ML-r2SCAN+rVV10 with HSE06 band edges gives cubic NaBr(100) on a tetragonal CuInSe2(110) substrate a band offset CBM(NaBr) − CBM(CuInSe2) of 2.38 eV.
ML-r²SCAN gives FeMn4As5 (space group C2/m) a cohesive energy per atom of 3.51 eV/atom.
ML-r²SCAN gives Mo7Fe6 (space group R-3m) a largest phonon band gap of 0 1/cm.
ML-r²SCAN predicts that Ir2HgNi2CuY12 (space group Immm) has a bulk modulus of elasticity of 64 GPa.